Estimates from a network trained on simulations for real and hypothetical materials

Calculations on Ni3GeS5 (P21/c) with ML-r²SCAN+rVV10 yield a ΔH$_{f}$ of -0.42 eV/atom.
Calculations on HfRu$_{3}$ (#187) with ML-r²SCAN yield a shear modulus of 67 GPa.
With ML-r²SCAN, we obtain for the Zr$_{3}$Au/H-terminated diamond(111) contact an interface energy per unit area of 0.66 J m⁻².
Calculations on Cs9In3Bi2Se2I13Cl (P3m1) with ML-r²SCAN+rVV10 yield a ΔH$_{f}$ of -1.29 eV/atom.
With ML-r²SCAN, we obtain for ordered Ti$_{0.5}$Hf$_{0.5}$S$_{2}$ (#10) a κ$_{L}$ (avg., isotopically pure, 300 K, r2SCAN-BTE) of 4.7 W m-1 K-1.
With ML-r²SCAN+rVV10 with HSE06 band edges, we obtain for P6$_{3}$/mmc Mg(0001)/Pmc2$_{1}$ ScAlN$_{2}$(010) [wurtzite (10-10)] (remark: this method failed a lab check) an n-type Schottky barrier of 1.78 eV.
With ML-r²SCAN, we obtain for the (110) surface of CaMg6Al (Amm2) a γ$_{surf}$ of 0.68 J m⁻².
With ML-r²SCAN, we obtain for O dissolved in W at 900 K a grain boundary segregation free energy of -3.11 eV.
Calculations on the Hf$_{3}$Si/a-HfO$_{2}$ interface, interfacial oxygen 7 nm⁻² with ML-r²SCAN (remark: a learned potential made the glass; this method failed a lab check) yield an effective work function of 3.54 eV.
With ML-r²SCAN, we obtain for a (001) slab of Ag$_{2}$Au$_{4}$In (#139) a workfunction of 4.54 eV.
With ML-r²SCAN, we obtain for Ga dissolved in Cu at 400 K a grain boundary segregation free energy of -0.23 eV.
Calculations on AlCo on amorphous ZrO2 with 4.5 O/nm² between them with ML-r²SCAN (remark: a learned potential made the glass; this method failed a lab check) yield an effective work function of 3.97 eV.
With ML-HSE, we obtain for SrYHfTaO$_{4}$N$_{2}$ (#4) (remark: without LO-TO splitting) a highest-frequency Γ mode without LO–TO splitting of 890 cm^-1.
Calculations on Ca$_{2}$AgBi$_{3}$As$_{3}$Pd$_{9}$ (#31) with ML-r²SCAN+rVV10 yield a ΔH$_{f}$ of -0.49 eV/atom.
Calculations on the PtGa$_{2}$/Si(111) contact with ML-r²SCAN with HSE06 band edges (remark: this method failed a lab check) yield an n-type Schottky barrier of 0.75 eV.
With ML-r²SCAN, we obtain for the Ti$_{3}$Ga/InAlP$_{2}$(001) contact an interface energy per unit area of -0.38 J m⁻².
With ML-HSE06 with spin–orbit coupling, we obtain for the In$_{0.125}$Ga$_{0.875}$As/ZnS$_{0.25}$Se$_{0.4375}$Te$_{0.3125}$ heterojunction grown on InP(001) (remark: this method failed a lab check) a conduction band step from In$_{0.125}$Ga$_{0.875}$As to ZnS$_{0.25}$Se$_{0.4375}$Te$_{0.3125}$ of 0.57 eV.
Calculations on C2/m TaSb2(20-1) on Pnma GdScO3(001) with ML-r²SCAN+rVV10 (remark: this method failed a lab check) yield a W$_{sep}$ of 1.03 J m⁻².
Calculations on Li$_{2}$Al$_{2}$Se$_{3}$S (#5) with ML-HSE yield an estimated band gap of 4.05 eV.
Calculations on the largely disordered AlTa/a-HfO$_{2}$ interface with ML-r²SCAN (remark: a learned potential made the glass; this method failed a lab check) yield an effective work function of 3.68 eV.
Calculations on Sr$_{2}$Ca$_{2}$Sb$_{2}$O (#63) with ML-HSE yield an estimated band gap of 1.40 eV.
Calculations on DyYBi2S2O4 (P21) with ML-r²SCAN yield an electronic dielectric constant of 6.84.
With ML-r²SCAN, we obtain for Ca$_{6}$Mn$_{2}$CoTe$_{12}$ (#189) a ħω_p (r²SCAN) of 2.44 eV.
With ML-r²SCAN, we obtain for amorphous Ti87Ni13 oxide (remark: a learned potential made the glass) a static dielectric constant of 30.3.